Surrogate-model predictions

## Nb5Se4(100)/AlAs(110) stack
ML-estimated r2SCAN+rVV10 results
remark: this method failed a lab check: work of separation
ideal work of separation (W_sep): 0.38 J m⁻²

## Fm-3m PtIn2(110) on Pnma TiSi(210)
ML-estimated r2SCAN+rVV10 results
ideal work of separation (W_sep): 1.99 J m⁻²

## CoGe(001)/LuS(100) stack
ML-estimated r2SCAN+rVV10 results
ideal work of separation (W_sep): 2.83 J m⁻²

## Ca4Sb2O(001)/GaF3(10-14) stack
ML-estimated r2SCAN+rVV10 results
ideal work of separation (W_sep): 1.11 J m⁻²

## TiRe(110)/Ba2HfS4(001) stack
ML-estimated r2SCAN+rVV10 results
remark: this method failed a lab check: work of separation
ideal work of separation (W_sep): 1.74 J m⁻²

## FePt(001)/FePd(101) stack
ML-estimated r2SCAN+rVV10 results
ideal work of separation (W_sep): 4.36 J m⁻²

## Pn-3m SiC2N4(100) on P42/mnm ZnSb2O6(100)
ML-estimated r2SCAN+rVV10 results
ideal work of separation (W_sep): 1.98 J m⁻²

## Pm-3m TbHg(111) on P63/mmc Re(10-10)
ML-estimated r2SCAN+rVV10 results
ideal work of separation (W_sep): 3.37 J m⁻²

## I41md TaAs(103) on Pmmn RuB2(001)
ML-estimated r2SCAN+rVV10 results
ideal work of separation (W_sep): 2.72 J m⁻²

## PtGe2(010)/Ti3AlC(100) stack
ML-estimated r2SCAN+rVV10 results
ideal work of separation (W_sep): 2.87 J m⁻²

## Ti5Si3(10-10)/ferroelectric orthorhombic ZrO2(110) stack
ML-estimated r2SCAN+rVV10 results
remark: this method failed a lab check: work of separation
ideal work of separation (W_sep): 3.07 J m⁻²

## NbTe2(10-1)/Pt(111) stack
ML-estimated r2SCAN+rVV10 results
ideal work of separation (W_sep): 1.65 J m⁻²

## P63/mmc Ru(10-11) on Pnma TiSi(210)
ML-estimated r2SCAN+rVV10 results
ideal work of separation (W_sep): 4.94 J m⁻²

## Co2FeAl(110)/NbPd3(112) stack
ML-estimated r2SCAN+rVV10 results
ideal work of separation (W_sep): 4.27 J m⁻²

## FeNi3(111)/hexagonal La(0001) stack
ML-estimated r2SCAN+rVV10 results
ideal work of separation (W_sep): 3.41 J m⁻²

## CoSi(100)/YMg(100) stack
ML-estimated r2SCAN+rVV10 results
ideal work of separation (W_sep): 3.11 J m⁻²

## MoSi2(001)/Bi3Se4(0001) stack
ML-estimated r2SCAN+rVV10 results
ideal work of separation (W_sep): 1.51 J m⁻²

## hexagonal C(0001)/Sn(100) stack
ML-estimated r2SCAN+rVV10 results
ideal work of separation (W_sep): 0.34 J m⁻²

## hexagonal NbN(10-12)/ScAs(100) stack
ML-estimated r2SCAN+rVV10 results
ideal work of separation (W_sep): 2.44 J m⁻²

## Nb3Se4(10-10)/CsBr(110) stack
ML-estimated r2SCAN+rVV10 results
remark: this method failed a lab check: work of separation
ideal work of separation (W_sep): 0.7 J m⁻²

## Ga(010) on top of fluorite-structured CdF2(110)
ML-estimated r2SCAN+rVV10 results
remark: this method failed a lab check: a work of adhesion's change between two substrates
separation work: 1.12 J m⁻²

## Tl(0001) on top of MnP-structured NiSi(210)
ML-estimated r2SCAN+rVV10 results
remark: this method has passed no lab check, and failed one on pairs that react
separation work: 1.5 J m⁻²

## GaGeTe(0001)/KI(110) stack
ML-estimated r2SCAN+rVV10 results
ideal work of separation (W_sep): 0.17 J m⁻²

## Ti(0001) on top of TiO2(001) (anatase type)
ML-estimated r2SCAN+rVV10 results
remark: this method failed a lab check: a work of adhesion's change between two substrates
separation work: 3.25 J m⁻²